ML estimates for possibly hypothetical materials (not simulated directly).

When Li3AgTi8 [P2/m] is calculated with ML-r²SCAN, the estimated band gap is 0.00 eV. We ran ML-r²SCAN+rVV10 on Ba4SnO5 [I4/m] and found that its bulk modulus K is 72 GPa. When CaPd3Pt2 [P6/mmm] is calculated with ML-r²SCAN, the estimated band gap is 0.00 eV. We ran ML-HSE06 on Mg on Ga's site in Ga2Se3 [Cc] (remark: further charges may be stable) and found that its acceptor level (0/-1) above E_v is 0.35 eV. When Cu3FeRh4O9 [C2/m] is calculated with ML-r²SCAN, the G-modulus is 46.5 GPa. We ran ML-r²SCAN, quasi-harmonic to first order on NaBiNb4 [P21/c] and found that its r2SCAN-calculated average linear thermal expansivity at T = 300 K is 13.7 ppm/K. We ran ML-r²SCAN+U and HSE06 on GdSn2O5 [Pbam] and found that its electronic contribution to the dielectric constant is 4.43. When the point defect Ga_i in ordered Ga0.2Al0.8Sb [I-4] is calculated with ML-r²SCAN with HSE06 band edges (remark: further charges may be stable), the acceptor level (0/-1) above E_v is 1.48 eV.